Estimated by a model fitted to DFT

Within ML-r2SCAN+rVV10, W2C(010) on a TbHg(110) substrate is found to have an ideal work of separation (W_sep) of 3.6 J/m2. Within ML-r2SCAN+rVV10, CuTe(001) on an AgAlO2(11-20) substrate (remark: this method failed a lab check: work of separation) is found to have an ideal work of separation (W_sep) of 0.4 J/m2. Within ML-r2SCAN+rVV10, P-6m2 NbN(10-10) on P-3m1 Ta2C(01-11) is found to have an ideal work of separation (W_sep) of 3.7 J/m2. Within ML-r2SCAN+rVV10, Pt2Si(101) on a KAuO2(001) substrate (remark: this method failed a lab check: work of separation) is found to have an ideal work of separation (W_sep) of 0.49 J/m2. Within ML-r2SCAN+rVV10, P-6m2 ZrTe(10-10) on P63mc ZnO(11-20) (remark: this method failed a lab check: work of separation) is found to have an ideal work of separation (W_sep) of 0.78 J/m2. Within ML-r2SCAN+rVV10, BaNbO3(100) on an Al(100) substrate is found to have an ideal work of separation (W_sep) of 1.64 J/m2. I-42m Cu2HgSiTe4(001) on Pm-3m BaSnO3(100) was studied in ML-r2SCAN+rVV10, where its ideal work of separation (W_sep) equals 0.92 J/m2. Within ML-r2SCAN+rVV10, TaRu(101) on a NdHg(110) substrate is found to have an ideal work of separation (W_sep) of 2.88 J/m2. Li(110) on TaB(101) (CrB structure) was studied in ML-r2SCAN+rVV10 (remark: this method has passed no lab check, and failed one on pairs that react), where its separation work equals 2.26 J/m2. HfSi(001) on a Ti2AlN(0001) substrate was studied in ML-r2SCAN+rVV10, where its ideal work of separation (W_sep) equals 3.91 J/m2. Pm-3m TlBr(110) on P-3m1 CaI2(0001) was studied in ML-r2SCAN+rVV10, where its ideal work of separation (W_sep) equals 0.21 J/m2. Within ML-r2SCAN+rVV10, ZrAl3(001) on a Bi2TeO5(100) substrate (remark: this method failed a lab check: work of separation) is found to have an ideal work of separation (W_sep) of 1.01 J/m2. Within ML-r2SCAN+rVV10, Ti5Si3(10-10) on a NbTe2(20-1) substrate is found to have an ideal work of separation (W_sep) of 2.09 J/m2. Cr(100) on a NbGa3(001) substrate was studied in ML-r2SCAN+rVV10, where its ideal work of separation (W_sep) equals 2.96 J/m2. Within ML-r2SCAN+rVV10, TiW(110) [bcc (110)] on an InTaO4(110) substrate (remark: this method failed a lab check: work of separation) is found to have an ideal work of separation (W_sep) of 2.55 J/m2. NbGe2(0001) on a Bi2Te3(0001) substrate was studied in ML-r2SCAN+rVV10 (remark: this method failed a lab check: work of separation), where its ideal work of separation (W_sep) equals 0.94 J/m2. Within ML-r2SCAN+rVV10, FePt(101) on an As2Te3(001) substrate (remark: this method failed a lab check: work of separation) is found to have an ideal work of separation (W_sep) of 1.68 J/m2. Within ML-r2SCAN+rVV10, Nb5Se4(110) on an InPO4(010) substrate (remark: this method failed a lab check: work of separation) is found to have an ideal work of separation (W_sep) of 1.24 J/m2. Pm-3m TaIr3(100) on P6/mmm ScB2(11-20) was studied in ML-r2SCAN+rVV10, where its ideal work of separation (W_sep) equals 5.14 J/m2. P63/mmc Sr(10-10) on P63/mmc Ru(10-10) was studied in ML-r2SCAN+rVV10, where its ideal work of separation (W_sep) equals 2.66 J/m2. Within ML-r2SCAN+rVV10, P63/mcm Hf5Si3(10-10) on Pbcm TlF(100) (remark: this method failed a lab check: work of separation) is found to have an ideal work of separation (W_sep) of 1.27 J/m2. Within ML-r2SCAN+rVV10, Cmcm Pd3S(110) on P-3m1 Sm2O2S(01-11) (remark: this method failed a lab check: work of separation) is found to have an ideal work of separation (W_sep) of 1.23 J/m2. Within ML-r2SCAN+rVV10, TaO2(100) on a K2SO4(100) substrate (remark: this method failed a lab check: work of separation) is found to have an ideal work of separation (W_sep) of 0.62 J/m2. P4/mmm PdHg(101) on Cmcm ZrGe2(001) was studied in ML-r2SCAN+rVV10, where its ideal work of separation (W_sep) equals 2.06 J/m2. Within ML-r2SCAN+rVV10, P21/c Pt5Se4(001) on Fm-3m Au(100) is found to have an ideal work of separation (W_sep) of 1.47 J/m2. Fd-3m YRh2(100) on Im-3m Cr(111) was studied in ML-r2SCAN+rVV10, where its ideal work of separation (W_sep) equals 3.94 J/m2. Within ML-r2SCAN+rVV10, CoPt(100) on an A15 W(111) substrate is found to have an ideal work of separation (W_sep) of 5.74 J/m2. Within ML-r2SCAN+rVV10, Ge(100) on a SrO(100) substrate is found to have an ideal work of separation (W_sep) of 0.72 J/m2. P6422 TaSi2(10-10) on Pm-3m ZrRu(100) was studied in ML-r2SCAN+rVV10, where its ideal work of separation (W_sep) equals 5.14 J/m2. P6422 TaSi2(10-10) on P63mc CdS(11-20) was studied in ML-r2SCAN+rVV10 (remark: this method failed a lab check: work of separation), where its ideal work of separation (W_sep) equals 1.54 J/m2. Within ML-r2SCAN+rVV10, ScAs(100) on a Zr3O(10-11) substrate is found to have an ideal work of separation (W_sep) of 2.09 J/m2. KNO3(11-20) on a Na2Se(111) substrate was studied in ML-r2SCAN+rVV10, where its ideal work of separation (W_sep) equals 0.33 J/m2.